Crystal & Symmetry & System & Method & Remark & Charge-state transition level (0/1+) referenced to the VBM [eV] \\
\hline
LaSb3S9 & Cmcm, no. 63 & Mn-on-La substitution & ML-DD-RSH-CAM & further charges may be stable & 0.01 \\